Rough figures, taken from calculations and perturbed at random

According to approximate HSE06, substitutional Li on the Ga site with a vacant N site as its nearest neighbour in wurtzite GaN (P63mc) has a charge-neutral pair binding energy of 5.19 eV.

According to approximate HSE06, C replacing an Al atom paired with a Cl atom occupying an O site in α-Al2O3 (R-3c) (remark: C_Al–Cl_O can rearrange into a lower defect) has a binding energy in the neutral charge state of 4.43 eV.

At the approximate HSE06 level, zirconium replacing a hafnium atom next to the oxygen vacancy in monoclinic HfO2 shows a binding energy (positive if they attract) (Zr_Hf(0) + v_O(+1) → Zr_Hf–v_O(+1)) of -0.26 eV.

At the approximate HSE06 level, a nearest-neighbor pair of silicon replacing a gallium atom and an oxygen atom occupying an arsenic site in zinc-blende GaAs shows a defect-pair binding energy for O_As(+1) + Si_Ga(+1) → O_As–Si_Ga(+2) of 0.12 eV.

At the approximate HSE06 level, the nearest-neighbour configuration of Nb on the Zr sublattice and Sc on the Zr sublattice in monoclinic ZrO2 (P21/c) shows a binding energy (positive if they attract) (between neutral defects) of 3.29 eV.

At the approximate HSE06 level, a nearest-neighbor pair of Li in place of one Zn atom and Li at a Zn site in InGaZnO4 (P2/m) (an ordered alloy) (remark: the host may rearrange around Li_Zn–Li_Zn(0)) shows a neutral complex dissociation energy of 0.42 eV.

According to approximate HSE06, B substituting for Si adjacent to Se on the Si sublattice in Si-I has an energy released by the reaction B_Si(-1) + Se_Si(+1) → B_Si–Se_Si(0) of 0.47 eV.

According to approximate HSE06, Ta substituting for W beside N in place of one S atom in 2H-WS2 has a binding energy when E_F lies at mid-gap of -0.34 eV.